Estimates, from a fitted model

Columns: ML-estimated zero-frequency dielectric constant; ML-estimated mean atomic volume [Å³]
Sr$_3$Ca$_2$Ta$_4$O$_{15}$ is 35.0 13.40
CuSiTeO6 is 8.3 11.53
Ca$_2$Co$_{0.5}$Ni$_{0.5}$Si$_2$O$_7$ is 10.6 12.81
NaZn$_7$O$_8$ (Fm-3m, no. 225) is 10.7 11.92
CoWSO$_6$ is 9.7 12.74
SmI$_3$O$_{12}$ is 9.3 15.07
Sm$_2$Mn$_2$O$_7$ (Fd-3m, no. 227) is 17.4 11.47
TbCrSeO$_6$ is 12.2 11.86
Cu$_2$NiI$_2$O$_8$ is 9.2 13.63
NaWBrO$_6$ is 10.6 14.60
Bi$_{0.59}$Y$_{0.41}$VO$_4$ is 27.0 13.60
SrV4O11 is 14.4 13.01
SnBr4O12 is 9.3 15.64
Mg$_2$AlO$_3$Br is 7.5 13.48
Tm₂CuB₈O₁₆ is 7.2 9.68
K$_2$Co$_2$O$_3$ is 8.5 17.37
Ag$_{10}$Os$_4$Cl$_{20}$O$_3$ is 7.9 22.1
Y$_2$S$_3$I$_6$O$_{21}$ is 8.5 16.68
SrHf$_{0.55}$Ti$_{0.45}$O$_3$ is 57 12.86
Ba$_2$Eu$_{0.1}$NbDy$_{0.9}$Ce$_{0.018}$O$_{6.04}$ is 42.2 15.16
Al$_{0.9}$In$_{0.1}$N (P6$_3$mc, no. 186) is 9.7 10.91
Ho$_2$CuI$_2$Br$_6$ is 6.8 33.4
Tb$_3$AlB$_{10}$O$_{21}$ is 8.7 9.69
Sn$_2$Se$_3$ is 24.6 26.1
Pr2Sc2PtO8 is 18.7 12.76
IF$_3$ is 5.3 17.30
Ta$_3$In$_6$O$_{16}$ is 22.4 12.03
Ba$_{1.98}$Sr$_{0.02}$DyNbCe$_{0.018}$O$_{6.04}$ (I4/m, no. 87) is 39.8 15.11
Sr$_2$LaNbCe$_{0.0144}$Sm$_{0.0036}$O$_{6.036}$ is 32.9 14.87
Y$_3$Al$_4$Ga$_3$O$_{15}$ is 11.1 10.98
Ba$_4$Mn$_2$NiO$_9$ is 15.5 14.62
Pr$_2$Sn$_2$Se$_7$ is 20.6 26.0